According to ML-r2SCAN, O solute in Al at 650 K has a GB segregation free energy of -0.3 eV.
At the ML-r2SCAN+rVV10 level, Tl2MgO2 (R-3m) shows a modulus of rigidity of 23 GPa.
According to ML-HSE06 + spin-orbit coupling, the junction between In0.125Al0.4375Ga0.4375Sb and HgCdSe (6.25% Hg), pseudomorphic on GaSb(110) (remark: this method failed a lab check) has a CBO (Hg0.0625Cd0.9375Se relative to In0.125Al0.4375Ga0.4375Sb) of -1.1 eV.
At the ML-HSE06 level, Ti4CTe5 (P4/mmm, No. 123) shows an estimated bandgap of 0.0 eV.
According to ML-HSE06, amorphous Ge12As23Se65 (at.%) (remark: a learned potential made the glass) has an estimated band gap excluding tail states of 2.3 eV.
At the ML-r2SCAN+rVV10 with HSE06 band edges level, a film of hexagonal NbN (10-10) on orthorhombic HfGeTe4 (010) (remark: this method failed a lab check) shows a φBn of 0.8 eV.
At the ML-r2SCAN level, BaGe8Al4 (I4/mmm, No. 139) shows an E_form of -0.1 eV/atom.
According to ML-r2SCAN, Al2SiTe (I-42d) has a static dielectric constant of 12.
According to ML-r2SCAN+rVV10 with HSE06 band edges, a monoclinic La2Si2O7 (011)/SiO2 (110) [I-42d] stack has a VBO (La2Si2O7 relative to SiO2) of 1.7 eV.
According to ML-r2SCAN+rVV10, Sb(0001) on ZnF2(110) (rutile structure) (remark: this method failed a lab check) has a W_sep of 0.3 J m-2.
According to ML-r2SCAN, the (114) surface of Hf2TiIn (I4/mmm) has a work function φ of 4.1 eV.
At the ML-r2SCAN level, Cs3CuPu4V4O24 (P1, No. 1) shows a compression modulus of 35 GPa.